Predictions of a model fitted to DFT (not first-principles results).

With ML-HSE06 + spin-orbit coupling, we obtain for a GaP/In0.125Al0.5625Ga0.3125P heterostructure, pseudomorphic on GaAs0.8125P0.1875(001) (remark: this method failed a lab check) a barrier height for holes going from the first layer to the second layer of 0.38 eV.

With ML-HSE06 + spin-orbit coupling, we obtain for a ZnxCd1−xSe (x = 0.25)/HgxCd1−xTe (x = 0.5625) heterostructure, pseudomorphic on CdTe(001) (remark: this method failed a lab check) a barrier height for holes going from the first layer to the second layer of -0.60 eV.

Calculations on a Si1−xGex (x = 0.5)/Si1−xGex (x = 0.21875) heterostructure, pseudomorphic on Si0.53125Ge0.46875(001) with ML-HSE06 + spin-orbit coupling (remark: this method failed a lab check) yield a barrier height for holes going from the first layer to the second layer of 0.18 eV.

With ML-HSE06 + spin-orbit coupling, we obtain for a MgSe1−xTex (x = 0.75)/CdS0.25Se0.625Te0.125 heterostructure, pseudomorphic on GaP(001) (remark: this method failed a lab check) a barrier height for holes going from the first layer to the second layer of 0.21 eV.

With ML-HSE06 + spin-orbit coupling, we obtain for an AlAs1−xPx (x = 0.0625)/In0.25Ga0.75As0.75P0.25 heterostructure, pseudomorphic on GaAs(110) (remark: this method failed a lab check) a barrier height for holes going from the first layer to the second layer of -0.58 eV.

Calculations on a ZnSe1−xTex (x = 0.125)/Ge heterostructure, pseudomorphic on GaAs(001) with ML-HSE06 + spin-orbit coupling (remark: this method failed a lab check) yield a barrier height for holes going from the first layer to the second layer of -1.22 eV.

Calculations on a Pb/InxGa1−xP (x = 0.4375) heterostructure, pseudomorphic on Si(001) with ML-HSE06 + spin-orbit coupling (remark: this method failed a lab check) yield a barrier height for holes going from the first layer to the second layer of 0.98 eV.

Calculations on an In0.25Ga0.75As0.1875Sb0.8125/AlxGa1−xSb (x = 0.6875) heterostructure, pseudomorphic on InAs0.5P0.5(001) with ML-HSE06 + spin-orbit coupling (remark: this method failed a lab check) yield a barrier height for holes going from the first layer to the second layer of 0.24 eV.

With ML-HSE06 + spin-orbit coupling, we obtain for an In0.0625Al0.875Ga0.0625N/InxAl1−xN (x = 0.1875) heterostructure, pseudomorphic on GaN(10−10) (remark: this method failed a lab check) a barrier height for holes going from the first layer to the second layer of -0.20 eV.

With ML-HSE06 + spin-orbit coupling, we obtain for an AlAs/AlAs1−xSbx (x = 0.125) heterostructure, pseudomorphic on InP(001) (remark: this method failed a lab check) a barrier height for holes going from the first layer to the second layer of -0.15 eV.

Calculations on an In0.8125Al0.1875As0.0625P0.9375/In0.125Ga0.875As0.875P0.125 heterostructure, pseudomorphic on Al0.5625Ga0.4375As(110) with ML-HSE06 + spin-orbit coupling (remark: this method failed a lab check) yield a barrier height for holes going from the first layer to the second layer of -0.35 eV.

With ML-HSE06 + spin-orbit coupling, we obtain for a CdS1−xSex (x = 0.625)/HgxMg1−xSe (x = 0.125) heterostructure, pseudomorphic on InAs0.5625P0.4375(110) (remark: this method failed a lab check) a barrier height for holes going from the first layer to the second layer of 0.36 eV.

With ML-HSE06 + spin-orbit coupling, we obtain for CdS0.125Se0.875/Zn0.1875Mg0.8125Se0.25Te0.75 on ZnTe(001) (remark: this method failed a lab check) a barrier height for holes going from the first layer to the second layer of -0.30 eV.

Calculations on an InxAl1−xN (x = 0.1875)/AlxGa1−xN (x = 0.1875) heterostructure, pseudomorphic on ZnO(10−10) with ML-HSE06 + spin-orbit coupling (remark: this method failed a lab check) yield a barrier height for holes going from the first layer to the second layer of -0.26 eV.

With ML-HSE06 + spin-orbit coupling, we obtain for AlAs0.3125Sb0.6875/In0.9375Al0.0625As0.875Sb0.125 on GaSb(001) (remark: this method failed a lab check) a barrier height for holes going from the first layer to the second layer of -0.01 eV.

Calculations on an AlxGa1−xAs (x = 0.5625)/InxAl1−xAs (x = 0.25) heterostructure, pseudomorphic on InP(001) with ML-HSE06 + spin-orbit coupling (remark: this method failed a lab check) yield a barrier height for holes going from the first layer to the second layer of 0.20 eV.

Calculations on an AlAs1−xSbx (x = 0.6875)/In0.5625Ga0.4375As0.9375Sb0.0625 heterostructure, pseudomorphic on InP(001) with ML-HSE06 + spin-orbit coupling (remark: this method failed a lab check) yield a barrier height for holes going from the first layer to the second layer of 0.09 eV.

With ML-HSE06 + spin-orbit coupling, we obtain for an InxAl1−xAs (x = 0.8125)/InxAl1−xAs (x = 0.4375) heterostructure, pseudomorphic on GaAs0.75Sb0.25(110) (remark: this method failed a lab check) a barrier height for holes going from the first layer to the second layer of 0.36 eV.

Calculations on In0.125Ga0.875Sb/In0.5Al0.25Ga0.25As on InP(001) with ML-HSE06 + spin-orbit coupling (remark: this method failed a lab check) yield a barrier height for holes going from the first layer to the second layer of 1.05 eV.

Calculations on GaAs/In0.125Al0.125Ga0.75As0.9375Sb0.0625 on GaAs(001) with ML-HSE06 + spin-orbit coupling (remark: this method failed a lab check) yield a barrier height for holes going from the first layer to the second layer of -0.11 eV.

Calculations on Al0.375Ga0.625Sb/In0.4375Al0.5625As on InP(001) with ML-HSE06 + spin-orbit coupling (remark: this method failed a lab check) yield a barrier height for holes going from the first layer to the second layer of 1.02 eV.

With ML-HSE06 + spin-orbit coupling, we obtain for Zn0.5625Cd0.4375Se/In0.4375Al0.5625As0.3125P0.1875Sb0.5 on In0.8125Ga0.1875P(001) (remark: this method failed a lab check) a barrier height for holes going from the first layer to the second layer of -1.22 eV.

Calculations on Zn0.5625Mg0.4375S0.125Se0.875/GaP0.5Sb0.5 on GaAs(001) with ML-HSE06 + spin-orbit coupling (remark: this method failed a lab check) yield a barrier height for holes going from the first layer to the second layer of -1.72 eV.

Calculations on an In0.3125Al0.6875As0.25P0.75/GaAs heterostructure, pseudomorphic on AlP(001) with ML-HSE06 + spin-orbit coupling (remark: this method failed a lab check) yield a barrier height for holes going from the first layer to the second layer of -0.74 eV.